Please note that all values here are machine-learned estimates of the indicated method's results, not actual calculations or measurements. Some random noise has been added.

The value we adopt for the surrogate HSE06 binding energy (positive if they attract) (between neutral defects) of interstitial vanadium next to interstitial Zr in cubic Y2O3 (Ia-3) is about 1.13 eV.
With exchange and correlation described by surrogate r2SCAN, the segregation energy per atom (most stable interface position minus a position inside the semiconductor) for the Hf interstitial located at the Ge(111)/Hf₅Ge₃ (Mn5Si3 type) boundary (remark: an idealized interface) is -3.1 eV.
For the best-site segregation energy for a single Sc interstitial at the interface of Ge(100) with an overlayer of Ni₂Si (Co2Si type) (remark: an idealized interface), the surrogate r2SCAN value is -3.1 eV.
For the segregation energy (dopant energy at the best interface site minus that inside the semiconductor) for Te substituting for Si at the interface that Si(111) forms with Zr₅Ge₃ (remark: an idealized interface), the surrogate r2SCAN value is about -2.1 eV.
Within surrogate r2SCAN+rVV10, the separation energy per unit area (after relaxation, impurity kept on the side that minimizes the energy) for the Ti(0001)/Sr-terminated SrHfO₃(010) (orthorhombic perovskite structure) interface with Ti at 6.0 atoms per nm² (remark: this method failed a lab check: a work of adhesion's change between two substrates) comes to 1.85 J m-2.
The vacancy-dopant cluster binding energy (amount by which the neutral cluster lies below all its isolated neutral parts) that surrogate HSE06 assigns to a monovacancy with one N and two Sb substituted in its first shell in germanium (Ge) is 4.59 eV.
Q: What is the surrogate HSE06 binding energy (neutral pair from neutral constituents, energy cost of separating the pair) for a sulfur–carbon defect pair (S(i)–C(Se)) in ZnSe (zinc(II) selenide)? A: about 2.8 eV.
At the surrogate r2SCAN level, the interfacial dopant segregation energy for an interstitial Zn atom at the ZrMo₂ (relaxed from COD 1522745)/SiGe(110) interface (remark: an idealized interface) is -2.8 eV.
The surrogate HSE06 data give the pairing energy (energy released on pairing) for neutral pair from neutral constituents for Ga on La's site next to Li on La's site in hexagonal La2O3 (P-3m1) as 0.6 eV.
Evaluating the binding energy (positive if they attract) (between neutral defects) for the Ni_i–Te_O pair in rutile titania (P4_2/mnm) with surrogate HSE06 gives -0.1 eV.
Surrogate HSE06 pair binding energy (> 0 is attractive) for neutral defects for substitutional Zr on the Y site neighboring Nb at an interstitial site in cubic Y2O3 (Ia-3): 0.71 eV.
The predicted pair binding energy for the F adatom trapped at the Mo monovacancy in ML MoS₂ (remark: all defects neutral), using surrogate HSE06, is 1.8 eV.
Q: What is the surrogate HSE06 E_b (positive = bound) for neutral pair from neutral constituents for a substitutional Sc impurity at the Si site paired with the Na interstitial (Sc(Si)–Naᵢ) in sinoite (disilicon dinitride oxide)? A: about 5.6 eV.
If surrogate HSE06 is used for a vacancy decorated with one As and one Mg on adjacent substitutional sites in diamond-cubic Ge (Fd-3m) (remark: all defects neutral), the resulting total cluster binding energy is 3.6 eV.
Note that the surrogate r2SCAN best-site segregation energy for a single As atom replacing Si at the TiGe₂ (C54)/Si(111) interface (remark: an idealized interface) is -0.8 eV.
In the case of Sr-site Ni adjacent to Ti-site Ta (NiSr–TaTi) in tetragonal O3SrTi, the complex binding energy for neutral defects (positive = bound) from surrogate HSE06 is about 0.4 eV.
The surrogate r2SCAN+rVV10 value of the impurity-modified work of separation for Ru(0001) bonded to SrF₂(111) (fluorite structure) with 1.4e15 C atoms per square centimetre in between (remark: this method failed a lab check: a work of adhesion's change between two substrates) is 0.38 J m-2.
If surrogate r2SCAN is used for NiGe on Ge(100) with C occupying one Ge site at the interface (remark: an idealized interface), the resulting segregation energy per dopant atom is -0.58 eV.
